# Estimates from a network trained on simulations (not calculations)

Calculations on AgMg2GaSe4 (space group I-42m) with ML-DFT-HSE06 yield an electronic permittivity of 5.32.

With ML-DFT-HSE06, we obtain for the strontium indium oxide Sr3In4O9 (space group R3) an electronic permittivity of 3.80.

Calculations on Cl1 H2 O2 Sm1 (space group Pnma) with ML-DFT-HSE06 yield an electronic permittivity of 3.20.

Calculations on F6 In1 Sb1 (space group R-3m) with ML-DFT-r2SCAN yield an electronic permittivity of 2.60.

With ML-r2SCANh, we obtain for barium iodate (space group Fdd2) an electronic permittivity of 3.14.

With ML-DFT-r2SCAN, we obtain for the silver copper zirconium oxide AgCuZrO3 (space group Cmcm) an electronic permittivity of 6.04.

With ML-r2SCAN and r2SCAN+rVV10, we obtain for La2 Li2 O2 Se1 Te1 (space group P4mm) an electronic permittivity of 5.51.

Calculations on the lead zirconium thorium oxide Pb3ZrTh2O12 (space group C2) with ML-DFT-r2SCAN yield an electronic permittivity by r2SCAN of 5.46.